Estimated by a model fitted to DFT

Formula & Theory & Remark & Result \\
\hline
P-3m1 Ni2In3(0001) on Fm-3m PbF2(111) & ML-r2SCAN+rVV10 & this method failed a lab check: work of separation & work of separation per unit area 0.6 J m-2 \\
Ti$_{2}$N(110) deposited on TaGe$_{2}$(10-10) & ML-r2SCAN+rVV10 & - & work of separation per unit area 3.9 J m-2 \\
SiO$_{2}$(110) (I-42d) deposited on Ba$_{3}$SiO$_{5}$(001) & ML-r2SCAN+rVV10 & - & work of separation per unit area 2.5 J m-2 \\
Re(10-10) deposited on Ta$_{2}$Te$_{3}$(20-1) & ML-r2SCAN+rVV10 & - & work of separation per unit area 1.4 J m-2 \\
Ba$_{3}$SnO(110) deposited on Si(110) & ML-r2SCAN+rVV10 & this method failed a lab check: work of separation & work of separation per unit area 1.6 J m-2 \\
Pm-3m NdZn(111) on R-3 Ba2BiSbO6(01-12) & ML-r2SCAN+rVV10 & this method failed a lab check: work of separation & work of separation per unit area 2.1 J m-2 \\
Ibam Ba2ZnBi2(010) on I41/a SrWO4(101) & ML-r2SCAN+rVV10 & - & work of separation per unit area 0.6 J m-2 \\
Pd$_{3}$S(001) deposited on TmTl(100) & ML-r2SCAN+rVV10 & - & work of separation per unit area 4 J m-2 \\
NbAs(101) deposited on Zr(10-10) & ML-r2SCAN+rVV10 & - & work of separation per unit area 3.7 J m-2 \\
ZrTe(10-11) deposited on PdHg(101) & ML-r2SCAN+rVV10 & - & work of separation per unit area 2.2 J m-2 \\
TiAl(101) on ZrN(110) (rock salt structure) & ML-r2SCAN+rVV10 & this method has passed no lab check, and failed one on pairs that react & interface separation energy 3.3 J m-2 \\
LaS(100) deposited on SrMg(100) & ML-r2SCAN+rVV10 & - & work of separation per unit area 1.2 J m-2 \\
P4/mmm CoPt(101) on P63/mmc Ti(0001) & ML-r2SCAN+rVV10 & - & work of separation per unit area 5.5 J m-2 \\
Fm-3m HfC(100) on I4/mmm Ba2ZrS4(001) & ML-r2SCAN+rVV10 & this method failed a lab check: work of separation & work of separation per unit area 0.7 J m-2 \\
Ba$_{2}$ZnO$_{3}$(010) deposited on tetragonal GeO$_{2}$(110) & ML-r2SCAN+rVV10 & - & work of separation per unit area 0.8 J m-2 \\
Cu(110) deposited on NbGe$_{2}$(10-10) & ML-r2SCAN+rVV10 & - & work of separation per unit area 2.8 J m-2 \\
Im-3m Nb(100) on I-42m Zr3GeO8(001) & ML-r2SCAN+rVV10 & this method failed a lab check: work of separation & work of separation per unit area 3.2 J m-2 \\
BaF$_{2}$(110) deposited on B$_{6}$P(10-11) & ML-r2SCAN+rVV10 & - & work of separation per unit area 1.6 J m-2 \\
Ni$_{2}$Ge(101) deposited on SrGeTeO$_{6}$(11-20) & ML-r2SCAN+rVV10 & this method failed a lab check: work of separation & work of separation per unit area 1.7 J m-2 \\
P6/mmm ThNi2(0001) on P63/mmc Ti2InN(0001) & ML-r2SCAN+rVV10 & - & work of separation per unit area 4.9 J m-2 \\
MgIn$_{2}$S$_{4}$(100) deposited on LaN(100) & ML-r2SCAN+rVV10 & - & work of separation per unit area 0.8 J m-2 \\
Ag$_{2}$SiS$_{3}$(10-1) deposited on InBr(110) & ML-r2SCAN+rVV10 & - & work of separation per unit area 0.3 J m-2 \\
Ru(10-11) deposited on YMg(110) & ML-r2SCAN+rVV10 & - & work of separation per unit area 3.7 J m-2 \\
R-3 Mo3Te4(10-11) on Pm-3m TbZn(110) & ML-r2SCAN+rVV10 & - & work of separation per unit area 1.9 J m-2 \\